| formula | space group | system | theory | remark | result |
|---|---|---|---|---|---|
| Se4 Si1 Sr2 | Pnma | As_Se defect | an ML model of the study of a defect (r²SCAN, against HSE06's band edges) | further charges may be stable | mid-gap defect formation energy in the most favourable chemical-potential limit 1.57 eV |
| O12 W1 Y6 | R-3 | Cr_W defect, Δμ at the growth limit of lowest defect ΔH_f | ML-r²SCAN with HSE06 band edges | further charges may be stable | defect formation energy with E_F halfway between the VBM and CBM 0.88 eV |
| La1 O9 Ta3 | Pnma | F_O defect, Δμ at the growth limit of lowest defect ΔH_f | ML-r²SCAN with HSE06 band edges | further charges may be stable | defect formation energy with E_F halfway between the VBM and CBM -1.43 eV |
| In2 O5 Sn1 | Pnma | Sn_In defect, Δμ at the growth limit of lowest defect ΔH_f | ML-r²SCAN with HSE06 band edges | further charges may be stable | defect formation energy with E_F halfway between the VBM and CBM -1.43 eV |
| monoclinic barium disilicate | - | Ir_O defect, Δμ at the growth limit of lowest defect ΔH_f | ML-r²SCAN with HSE06 band edges | further charges may be stable | defect formation energy with E_F halfway between the VBM and CBM 3.62 eV |
| Cu3Ga3Te4S2 | C2 | interstitial H, in the growth that favours it most | ML-r²SCAN+rVV10 with HSE06 band edges | further charges may be stable | defect formation energy with E_F halfway between the VBM and CBM 1.81 eV |
| Ca4 N4 Si1 | P2_1/c | Cu_i defect, Δμ at the growth limit of lowest defect ΔH_f | ML-r²SCAN with HSE06 band edges | further charges may be stable | defect formation energy with E_F halfway between the VBM and CBM 1.58 eV |
| BaF2 | Pnma | Cl on F's site, in the growth that favours it most | ML-r²SCAN with HSE06 band edges | further charges may be stable | defect formation energy with E_F halfway between the VBM and CBM 0.94 eV |
| Ni3 O8 Zn2 | C2/m | Co_Ni defect | an ML model of the study of a defect (r²SCAN, against HSE06's band edges) | further charges may be stable | mid-gap defect formation energy in the most favourable chemical-potential limit 0.18 eV |
| B3 H3 O7 Zn1 | P2_1/c | Cd_Zn defect | an ML model of the study of a defect (r²SCAN, against HSE06's band edges) | further charges may be stable | mid-gap defect formation energy in the most favourable chemical-potential limit 0.61 eV |
| CaGeO3 | Pnma | V on Ge's site | an ML model of the study of a defect (r²SCAN, against HSE06's band edges) | further charges may be stable | mid-gap defect formation energy in the most favourable chemical-potential limit -0.22 eV |
| Cd1 S4 Zn1 | P2_1/c | V_Zn defect, Δμ at the growth limit of lowest defect ΔH_f | ML-r²SCAN with HSE06 band edges | further charges may be stable | defect formation energy with E_F halfway between the VBM and CBM 0.03 eV |
| F8 Rh1 Sr2 | C2/m | V_F defect, Δμ at the growth limit of lowest defect ΔH_f | ML-r²SCAN with HSE06 band edges | further charges may be stable | defect formation energy with E_F halfway between the VBM and CBM 0.56 eV |
| O16 Sr2 Zr7 | R-3 | Zr_Sr defect, Δμ at the growth limit of lowest defect ΔH_f | ML-r²SCAN with HSE06 band edges | further charges may be stable | defect formation energy with E_F halfway between the VBM and CBM -2.35 eV |
| In5 La9 O24 Y2 | P2_1/m | La_i defect, Δμ at the growth limit of lowest defect ΔH_f | ML-r²SCAN with HSE06 band edges | further charges may be stable | defect formation energy with E_F halfway between the VBM and CBM 2.69 eV |
| As2 Pt1 Si3 | P1 | V_As defect, Δμ at the growth limit of lowest defect ΔH_f | ML-r²SCAN with HSE06 band edges | further charges may be stable | defect formation energy with E_F halfway between the VBM and CBM 2.52 eV |